# Predictions of a model fitted to DFT for known or invented materials (not first-principles results)

When TlFrTe2 (space group I4/mcm) is calculated with ML-r²SCAN+rVV10 shifted to the HSE06 gap, the birefringence in the long-wavelength limit is 0.31.